A fitted model's guesses (not calculations).

Task: estimate the ML-r²SCAN result for CaNi6Zn6 (#71).
Answer: vl 5.14 km s⁻¹

Q: What does ML-r²SCAN give for CaPdSi2 (Cmcm)?
A: The vl is 5.71 km s⁻¹.

Task: estimate the ML-r2SCAN+rVV10 result for POF3 (#1).
Answer: vl 2.96 km s⁻¹

Task: estimate the ML-r²SCAN result for Sn4TaFe5 (#123).
Answer: vl 4.28 km s⁻¹

Task: estimate the ML-r2SCAN+rVV10 result for C9H12N4S2 (C2).
Answer: vl 3.63 km s⁻¹

Q: What does ML-r2SCAN+rVV10 give for Sr6PN2 (R-3)?
A: The vl is 3.79 km s⁻¹.

Task: estimate the ML-r²SCAN result for Zr5Al4In (P4/mmm).
Answer: vl 5.67 km s⁻¹

Task: estimate the ML-r2SCAN+rVV10 result for Ag3(CO3)2 (#2).
Answer: vl 3.56 km s⁻¹

Q: What does ML-r²SCAN give for Hf2Se3 (Cc)?
A: The vl is 3.91 km s⁻¹.

Task: estimate the ML-r²SCAN result for La6Au5Ge (#71).
Answer: vl 3.08 km s⁻¹

Task: estimate the ML-r²SCAN result for C15H18N4O2 (#2).
Answer: vl 4.00 km s⁻¹

Q: What does ML-r2SCAN+U give for Be4FeO8 (#12)?
A: The vl is 9.12 km s⁻¹.

Q: What does ML-r²SCAN give for Y3Rh2CoIn3 (#189)?
A: The vl is 4.32 km s⁻¹.

Q: What does ML-r²SCAN give for Y4Ti2Mg3 (#10)?
A: The vl is 4.61 km s⁻¹.

Q: What does ML-r²SCAN give for Ba3CaSn4O12 (#6)?
A: The vl is 6.37 km s⁻¹.

Task: estimate the ML-r²SCAN result for LaRhFe3 (#107).
Answer: vl 4.39 km s⁻¹